Machine-learning estimates, not calculations

We ran ML-predicted HSE06 on the Cu$_\text{i}$–Ge$_\text{Si}$ pair in 4H-SiC and found that its pair binding energy for E$_{F}$ = E$_{v}$ + E$_{g}$/2 (energy released on pairing) is 0.09 eV.
We ran ML-predicted HSE06 on Ca on Hf's site next to interstitial N in monoclinic HfO2 [P21/c] and found that its pair binding energy for Ca$_\text{Hf}^{2-}$ + N$_\text{i}^{-}$ ⇌ (Ca$_\text{Hf}$-N$_\text{i}$)$^{3-}$ (energy released on pairing) is -0.15 eV.